{"compound": "Co2O(TiO3)2", "space_group": "C2", "method": "ML-r2SCAN+U", "hole effective mass [m_e]": 6.2}
{"compound": "orthorhombic W2C(101) on a tetragonal GeO2(100) substrate", "method": "ML-r2SCAN+rVV10", "remark": "this method failed a lab check", "ideal work of separation [J/m²]": 2.50}
{"compound": "Ti6Ru5Ga", "space_group": "I41/a", "system": "(2 1 1) surface", "method": "an ML model of the study of adsorption in HSE06 (starting from r2SCAN's structures)", "HSE06 adsorption energy of CO [eV]": -2.55}
{"compound": "non-crystalline Ge0.49Te0.13Se0.38", "method": "ML-r2SCAN+rVV10", "remark": "a learned potential made the glass", "energy of formation ΔE_f [eV atom⁻¹]": -0.07}
{"compound": "antimonene monolayer supported on Fe(110)", "method": "ML-r2SCAN+rVV10 with HSE06 band edges", "remark": "this method failed a lab check", "barrier height Φ_Bn [eV]": 0.81}
{"compound": "non-crystalline Ga0.15As0.64Sb0.21", "method": "ML-r2SCAN+D3", "remark": "a learned potential made the glass", "predicted bandgap without tail states [eV]": 1.32}
{"compound": "Zn3CrS6", "space_group": "R-3", "system": "(11-26) surface", "method": "ML-DFT-r2SCAN", "electron work function [eV]": 5.83}
{"compound": "CsScO2", "space_group": "P4/nmm", "method": "ML-DFT-r2SCAN", "hole effective mass [m_e]": 2.50}
{"compound": "La5Zn2Sb", "space_group": "I4/mcm", "method": "ML-PBEsol + SOC", "bulk resistivity at room temperature [micro-ohm cm]": 201}
{"compound": "K0.5Na0.5SbO3–NaSbO3 heterointerface on KTaO3(001)", "method": "an ML model of a dielectric-dependent hybrid + SOC", "remark": "this method failed a lab check", "ΔE_v (K0.5Na0.5SbO3 relative to NaSbO3) [eV]": 0.20}
{"compound": "Hf3Te2SeS3", "space_group": "P4122", "method": "ML-DFT-r2SCAN", "high-frequency dielectric constant ε_∞ (r2SCAN)": 9.9}
{"compound": "YPt2P", "space_group": "P6222", "method": "ML-DFT-r2SCAN", "bulk resistivity at room temperature [micro-ohm cm]": 73}
{"compound": "LuHg", "space_group": "Pm-3m", "system": "neutral V_Hg center, at the Hg-rich extreme", "method": "ML-DFT-r2SCAN", "E_form [eV]": 1.76}
{"compound": "Fr3As2Br9", "space_group": "P-3m1", "method": "ML-DFT-HSE06", "predicted band-gap energy [eV]": 2.45}
{"compound": "P63/mmc ScAl3C3(10-12) on P42/mnm TiO2(110), fit 2", "method": "ML-r2SCAN+rVV10 with HSE06 band edges", "ΔE_v (ScAl3C3 relative to TiO2) [eV]": 2.73}
{"compound": "amorphous Al64La20B16 oxynitride with 21% N", "method": "ML-r2SCAN+rVV10", "remark": "a learned potential made the glass", "Young's modulus E [GPa]": 115}
{"compound": "Sr3In2N4", "space_group": "Pnna", "system": "(0 0 1) surface", "method": "ML-DFT-r2SCAN", "surface energy per unit area [J/m²]": 0.94}
{"compound": "non-crystalline B0.46Si0.37Al0.17O1.685", "method": "ML-r2SCAN+rVV10", "remark": "a learned potential made the glass", "Young's modulus E [GPa]": 47.3}
{"compound": "LiY3Os4", "space_group": "I41/amd", "system": "(1 0 2) surface", "method": "ML-DFT-r2SCAN", "surface energy per unit area [J/m²]": 1.53}
{"compound": "Zr3Ti in contact with a-HfSiO4", "method": "ML-DFT-r2SCAN", "remark": "a learned potential made the glass; this method failed a lab check", "effective work function [eV]": 3.93}
{"compound": "Sc3In3Hg2Au4Se4S6", "space_group": "P-1", "system": "Ru_Sc center", "method": "ML-DFT-HSE06", "remark": "further charges may be stable", "acceptor level (0/-1) above E_v [eV]": 0.70}
{"compound": "CaMgMo6S8", "space_group": "P1", "system": "neutral V_S center, at the S-rich extreme", "method": "ML-r2SCAN+rVV10", "E_form [eV]": 3.66}
{"compound": "Al0.75Ga0.25As0.5625Sb0.4375/AlAs0.1875Sb0.8125 on GaSb(001)", "method": "ML-HSE06 + SOC", "remark": "this method failed a lab check", "ΔE_v (Al0.75Ga0.25As0.5625Sb0.4375 relative to AlAs0.1875Sb0.8125) [eV]": 0.03}
{"compound": "Hf2Ru3Si4", "space_group": "C2/c", "system": "(1 1 1) surface", "method": "ML-DFT-r2SCAN", "E_ads of CO (r2SCAN) [eV]": -2.18}